Crystal & Symmetry & Theory & Result \\
\hline
Cu$_4$CaO$_5$ & I4/m, No. 87 & ML-r2SCAN, averaged at 300 K, over all directions & ⟨m$_h$*⟩ 1.5 m_0 \\
Cs$_3$TaO$_3$(O$_2$) & Pnma, No. 62 & ML-r2SCAN+rVV10 & hole effective mass 15 m_0 \\
Cd$_3$Al$_3$TaSi$_2$O$_{14}$ & P321, No. 150 & ML-r²SCAN & hole effective mass 6 m_0 \\
LiNbCoIn & F-43m, No. 216 & ML-r²SCAN & hole effective mass 0.8 m_0 \\
AgTa2F11 & Ibam & ML-r²SCAN & hole effective mass 23 m_0 \\
TaNb$_3$V$_4$O$_{20}$ & Pm, No. 6 & ML-r2SCAN+rVV10 & hole effective mass 4 m_0 \\
(OF$_2$)(PF$_5$) & Pmn2$_1$, No. 31 & ML-r2SCAN+rVV10 & hole effective mass 28 m_0 \\
YCo$_3$O$_6$ & C2/m, No. 12 & ML-r2SCAN+U & hole effective mass 4 m_0 \\
LiRhTiO$_4$ & Imma, No. 74 & ML-r²SCAN & hole effective mass 2.2 m_0 \\
Ba$_2$TiNb$_2$WO$_{12}$ & P-1, No. 2 & ML-r2SCAN+rVV10 & hole effective mass 4 m_0 \\
K$_2$ZnF$_4$ & Cmce, No. 64 & ML-r²SCAN & hole effective mass 2.5 m_0 \\
Rb6Sr14Mn3Bi4S26 & Ibam & ML-r²SCAN & hole effective mass 8 m_0 \\
CaSb$_2$O$_6$ & C2/c, No. 15 & ML-r²SCAN & hole effective mass 3.0 m_0 \\
K$_5$Br$_4$Cl & I4/m, No. 87 & ML-r2SCAN+rVV10 & hole effective mass 3.1 m_0 \\
NaLiGe$_2$F$_6$ & C2/c, No. 15 & ML-r²SCAN & hole effective mass 4 m_0 \\
Tl6Fe3Cl14 & P1 & ML-r2SCAN+U+rVV10 & hole effective mass 9 m_0 \\
BiZn$_2$O$_5$ & Pbam, No. 55 & ML-r2SCAN+U & hole effective mass 4 m_0 \\
Ca$_3$As$_2$ & Ia-3, No. 206 & ML-r²SCAN & hole effective mass 5 m_0 \\
TmPuMn2CuO9 & C2/c & ML-r²SCAN & hole effective mass 3 m_0 \\
Ag3VS4 & Pmn21 & ML-r²SCAN & hole effective mass 1.0 m_0 \\
Sn$_4$Ge(VO$_4$)$_6$ & R3, No. 146 & ML-r2SCAN+U & hole effective mass 13 m_0 \\
CdSnTeO$_6$ & P-31c, No. 163 & ML-r²SCAN & hole effective mass 4 m_0 \\
ErAlGeO$_5$ & Cm, No. 8 & ML-r²SCAN & hole effective mass 2.8 m_0 \\
BaTiWN$_4$ & P2$_1$/m, No. 11 & ML-r²SCAN & hole effective mass 1.8 m_0 \\
BiO6I3 & R-3c & ML-r2SCAN+rVV10 & hole effective mass 2.4 m_0 \\
C$_{35}$H$_{24}$Cu$_2$Zr$_2$O$_{14}$ & P-1, No. 2 & ML-r2SCAN+rVV10 & hole effective mass 16 m_0 \\
TiTcO$_4$ & Cmmm, No. 65 & ML-r²SCAN & hole effective mass 1.7 m_0 \\
ZrSe3 & P21/m & ML-r2SCAN+rVV10 & hole effective mass 0.6 m_0 \\
Ca$_4$SiP$_2$N$_2$ & P2$_1$/c, No. 14 & ML-r²SCAN & hole effective mass 0.9 m_0 \\
InSiS$_3$ & P-31m, No. 162 & ML-r2SCAN, without spin-orbit coupling, averaged at 300 K, over all directions & ⟨m$_h$*⟩ 1.3 m_0 \\
GeS & Pnma, No. 62 & ML-HSE06 with spin-orbit coupling where it matters, averaged at 300 K & HSE06 mean hole effective mass m$_h$* 0.7 m_0 \\
Cs$_4$NiSn$_2$Te$_7$ & P-1, No. 2 & ML-r²SCAN & hole effective mass 4 m_0 \\